- SmLuO3(121) slab in Pnma: ML-r2SCAN+U (remark: 4f levels left out) ionization energy 5.9 eV
- hafnium silicate covered by crystalline titanium: ML-r²SCAN (remark: a learned potential made the glass) unrelaxed work of separation 3.6 J/m²